Machine-learning estimates, not calculations

Within surrogate HSE06, Mg on B's site next to Mo on B's site in bulk hexagonal BN is found to have a binding energy when E_F lies at the valence band's top of 0.66 eV.